Neural-network predictions for known or invented materials (not first-principles results).

When the (110) surface of BeSi2AgGe2 (P1) is calculated with ML-r²SCAN, the work function is 4.73 eV.

We ran ML-r2SCAN+rVV10 with HSE06 band edges on Pt$_{3}$Te$_{4}$(0001) deposited on NaBr(100) (remark: this method failed a lab check) and found that its electron barrier is 3.13 eV.